Estimates, from a fitted model

Columns: ML-estimated formation energy [eV/atom]; ML-estimated heat conductivity [W/(m K)]; ML-estimated linear thermal expansion coefficient [10⁻⁶/K]; ML-estimated Debye temperature [kelvins]
Nb2Sn2Cl7: -1.30 1.5 21.0 187
I2O7: -0.14 5.6 28.8 275
K1.8Na0.2O: -1.31 1.6 30.3 300
Tl2PdF6: -1.77 1.1 23.3 166
RbLa2H7: -0.53 2.9 17.4 290
Ca6SnSb6S17: -1.12 0.9 15.0 251
LaSb3: -0.75 12 14.9 207
V1.6Fe0.4C0.92: -0.47 15 9.1 647
Si4N13: -0.18 31 12.2 666
Zn3B2As2P2: -0.20 6.6 7.5 381
TmZn11: -0.23 41 20.1 349
Sr3P3N7: -1.17 4.5 8.5 490
K2Sn3: -0.27 1.1 29.1 170
Y2Si2P15: -0.48 4.1 9.1 431
Li2La2O2: -2.14 22 17.6 286
Pd3Si: -0.62 10 12.9 320
Ta3Pd: -0.19 9 6.9 267
C5Mn4: 0.08 16 10.9 654
Tl3SiPb6Br4Cl15: -1.19 0.30 26.9 128
HfO3: -2.87 6.4 7.4 427
rhombohedral BiCsO2 (R-3m, no. 166): -1.44 1.1 24.7 148
trigonal Y1.96Eu0.04O2S (P-3m1, no. 164): -3.69 7.6 9.6 458
CsMgBr3: -2.00 0.57 36.9 137
GdS3: -1.55 2.7 13.1 263
cubic Mg2C (Fm-3m, no. 225): -0.06 20 10.7 802
YbSbIn3P3: -0.52 2.9 7.2 243
rhombohedral Sr2GeO4 (R-3, no. 148): -2.86 2.8 10.8 387
CsC: -0.02 1.5 26.8 123
MgGa2Fe: -0.19 12 17.6 346
Rb2TeO4: -1.64 1.5 27.5 224
GdNb: 0.00 16 8.7 208
Tm2GaN3: -1.49 4.7 7.8 420